These calculated values have been blurred a little, so none is exact

approximate HSE06 gives O-site C with an adjacent O vacancy, q = -2 in polar orthorhombic HfO2 a diffusion barrier (along [0 0 1]) of 2.88 eV.
approximate HSE06 predicts that Mg on Si's site next to Mg on Si's site in quartz (SiO2) [P3221] (remark: Mg_Si–Mg_Si can rearrange into a lower defect) has a thermodynamic -1/-2 level above the valence band of 4.09 eV.
approximate HSE06 gives a complex of P on the Si site and an extra, interstitial H atom in 4H-SiC a binding energy (Fermi level at the conduction band's bottom) of 0.28 eV.
approximate HSE06 predicts that the C_O-V_O complex in α-Al2O3 (remark: C_O–v_O(+4) may not be converged) has a +4/+2 level relative to the VBM of 2.31 eV.
approximate HSE06 gives Fe migration by the interstitial mechanism in C [Fd-3m] (diamond-cubic, charge 0, unpaired electrons: 2) a migration barrier (in all three dimensions) of 0.86 eV.
approximate HSE06 predicts that the Y_Al substitutional defect immediately neighbouring substitutional Be on the Al site in wurtzite AlN [P63mc] (remark: the host may rearrange around Be_Al–Y_Al(+1)) has a binding energy of the pair in charge state +1 of 0.27 eV.
approximate r2SCAN predicts that Co migration by the interstitial mechanism in GaN [P63mc] (wurtzite, charge +2, unpaired electrons: 3) has a migration barrier (within the (0 0 1) plane) of 1.44 eV.
approximate HSE06 predicts that substitutional silver on the silicon sublattice in silicon has a transition level below conduction band (+1/0) of 0.8 eV.